Rough figures, taken from calculations and perturbed at random

Ge-I, vacancy of Ge next to interstitial F
functional: approximate HSE06
0/-1 charge-state transition energy above the VBM: 0.04 eV

cubic Sc2O3 [Ia-3], nearest-neighbor pair of a H atom at an interstitial site and a vacant O site
functional: approximate HSE06
remark: the atom fills the vacancy
transition level above valence band (+3/+1): 2.45 eV

cubic GaAs, complex of Se replacing an As atom and a Se atom occupying an As site
functional: approximate HSE06
remark: the host may rearrange around Se_As–Se_As(0); at or just beyond a band edge in HSE06
thermodynamic charge transition level (+2/0) from the valence band: 1.79 eV

diamond cubic Si [Fd-3m], Au on Si's site next to interstitial F
functional: approximate HSE06
thermodynamic +1/0 level above the valence band: -0.02 eV

rhombohedral perovskite LaAlO3, complex of Mg substituting for Al and a vacancy on the La site
functional: approximate HSE06
-3/-4 level, VBM-referenced: 1.68 eV

2H-WS2 [P63/mmc], Mo on W's site next to a vacancy of W
functional: approximate HSE06
location of ε(0/-1) above the valence band edge: 0.38 eV

α-Al2O3, Zn at an Al site beside La replacing an Al atom
functional: approximate HSE06
ε(+1/0) referenced to the valence band edge: 0.8 eV

Hf0.5Zr0.5O2 in hafnia's polar orthorhombic form, with Hf and Zr in alternate (001) planes, La occupying one Hf site in the first coordination shell of Al on the Zr sublattice
functional: approximate HSE06
remark: the host may rearrange around Al_Zr–La_Hf(0)
(0/-2) level measured from the valence band maximum: 1.71 eV

periclase (MgO), Li in place of one Mg atom paired with a Na atom occupying a Mg site
functional: approximate HSE06
position of the 0/-1 level above the VBM: 0.82 eV

monoclinic HfO2, In on Hf's site next to N on O's site
functional: approximate HSE06
location of ε(+3/+1) above the valence band edge: 1.61 eV

cuprite Cu2O, Cl_O-Zn_Cu complex
functional: approximate HSE06
remark: the host may rearrange around Cl_O–Zn_Cu(-1)
position of the 0/-1 level above the VBM: 1.8 eV

alpha-quartz GeO2, nearest-neighbour pair of a single N atom replacing O and the Y-on-Ge substitution
functional: approximate HSE06
remark: N_O–Y_Ge can rearrange into a lower defect
0/-1 level, VBM-referenced: 3.1 eV